Surrogate-model predictions (not simulated directly).

Calculations on Zn3Mn2Te5 (space group I-4m2) with ML-r2SCAN yield a shear modulus of 18 GPa.
With ML-r2SCAN+U, we obtain for V2CsO4F4 (space group R-3c) a hole mass of 12 m_e.
Calculations on La2HPO2 (space group Cmcm) with ML-r2SCAN+D4 yield a shear modulus of 39 GPa.
With ML-r2SCAN+rVV10, we obtain for the (310) surface of CuRh2S4 (space group Fd-3m) a surface energy of 1.1 J/m².
Calculations on Cu2YCdO5 (space group P4/mmm) with ML-r2SCAN yield a formation energy of -1.6 eV per atom.
With ML-r2SCAN, we obtain for P3Ti (space group Pmmm) a plasma frequency of 3.8 eV.
Calculations on the YF3(010)–Cr(110) interface with ML-r2SCAN+rVV10 with HSE06 band edges yield an electron barrier of 3.4 eV.
With ML-r2SCAN+rVV10 with HSE06 band edges, we obtain for a Cu(100) contact to monolayer BiOCl (remark: this method failed a lab check) an electron barrier of -0.4 eV.